Learned estimates of DFT results for possibly hypothetical materials (not simulated directly):

With ML-DFT-r2SCAN, we obtain for NbCr4C2N [R-3m] a plasma energy of 2.24 eV.